Within ML-HSE06+SOC, the Ga0.375In0.625As/Ga0.1875In0.8125P interface, strained to InAs0.8125P0.1875 (001) (remark: this method failed a lab check) is found to have an Ec(In0.8125Ga0.1875P) - Ec(In0.625Ga0.375As) of 0.44 eV.

Within ML-r2SCAN and r2SCAN+rVV10, triclinic BiCd2Ba2SbSe (P-1) is found to have a static dielectric constant of 20.2.